Surrogate-model predictions

We ran estimated r2SCAN+rVV10 on a tetragonal NbP (103)/rhombohedral Sb (0001) junction and found that its work of separation W_sep is 0.86 J/m2. When a tetragonal FePd (001)/cubic InAs (100) junction is calculated with estimated r2SCAN+rVV10 (remark: this method failed a lab check: work of separation), the work of separation W_sep is 2.73 J/m2. When a film of Os (0001) on ZnF₂ (100) is calculated with estimated r2SCAN+rVV10 (remark: this method has passed no lab check, and failed one on pairs that react), the work of separation W_sep is 0.86 J/m2. We ran estimated r2SCAN+rVV10 on a cubic NbIr₃ (100)/orthorhombic Na₂S₅ (110) junction (remark: this method failed a lab check: work of separation) and found that its work of separation W_sep is 2.94 J/m2. We ran estimated r2SCAN+rVV10 on a cubic Ni₃Si (110)/hexagonal LaGa₂ (10-12) junction and found that its work of separation W_sep is 3.38 J/m2. When a cubic Al (100)/trigonal BaMg₂Sb₂ (0001) junction is calculated with estimated r2SCAN+rVV10 (remark: this method failed a lab check: work of separation), the work of separation W_sep is 0.83 J/m2. When Fm-3m ZrC(100) on R-3m LaCuO2(11-20) is calculated with estimated r2SCAN+rVV10 (remark: this method failed a lab check: work of separation), the work of separation W_sep is 1.26 J/m2. We ran estimated r2SCAN+rVV10 on a hexagonal InN (11-20)/trigonal BaMg₂P₂ (10-11) junction and found that its work of separation W_sep is 1.37 J/m2. We ran estimated r2SCAN+rVV10 on a film of La (111) on ScPO₄ (100) (remark: this method failed a lab check: a work of adhesion's change between two substrates) and found that its work of separation W_sep is 1.19 J/m2. When a film of Ag (111) on MgTiO₃ (10−14) is calculated with estimated r2SCAN+rVV10 (remark: this method failed a lab check: a work of adhesion's change between two substrates), the work of separation W_sep is 0.7 J/m2. We ran estimated r2SCAN+rVV10 on F-43m CdTe(111)B on R-3c Al2O3(0001) and found that its work of separation W_sep is 0.74 J/m2. When a tetragonal NbPd₃ (101)/orthorhombic GeF₂ (011) junction is calculated with estimated r2SCAN+rVV10 (remark: this method failed a lab check: work of separation), the work of separation W_sep is 2.7 J/m2. We ran estimated r2SCAN+rVV10 on Pna21 CdP2(100) on P63/mmc YCuO2(11-22) and found that its work of separation W_sep is 0.78 J/m2. We ran estimated r2SCAN+rVV10 on a cubic Co₂MnSi (110)/cubic NiAl (110) junction and found that its work of separation W_sep is 4.37 J/m2. We ran estimated r2SCAN+rVV10 on a hexagonal PtSb (10-10)/hexagonal Zn (0001) junction and found that its work of separation W_sep is 1.19 J/m2. We ran estimated r2SCAN+rVV10 on a cubic Rh (100)/orthorhombic TaIrTe₄ (001) junction and found that its work of separation W_sep is 1.85 J/m2. We ran estimated r2SCAN+rVV10 on an orthorhombic Co₂Si (001)/orthorhombic V₂B₃ (010) junction and found that its work of separation W_sep is 4.86 J/m2. We ran estimated r2SCAN+rVV10 on a cubic Th₃Sb₄ (110)/cubic RuSi (110) junction and found that its work of separation W_sep is 2.56 J/m2. We ran estimated r2SCAN+rVV10 on a cubic ScRh₃ (110)/tetragonal In (110) junction and found that its work of separation W_sep is 3.32 J/m2. When a cubic Co (100)/hexagonal AuSn (10-10) junction is calculated with estimated r2SCAN+rVV10, the work of separation W_sep is 2.49 J/m2. We ran estimated r2SCAN+rVV10 on a tetragonal In (110)/cubic NaCl (100) junction (remark: this method failed a lab check: work of separation) and found that its work of separation W_sep is 0.24 J/m2. When I4/mmm TiAl3(101) on Pmn21 Cu2MgSiS4(010) is calculated with estimated r2SCAN+rVV10 (remark: this method failed a lab check: work of separation), the work of separation W_sep is 1.46 J/m2. We ran estimated r2SCAN+rVV10 on a monoclinic Ba₃As₁₄ (010)/monoclinic HgCdO₂ (100) junction and found that its work of separation W_sep is 0.54 J/m2. When I4/mmm In(110) on Pm-3m SmRh(111) is calculated with estimated r2SCAN+rVV10, the work of separation W_sep is 2.56 J/m2.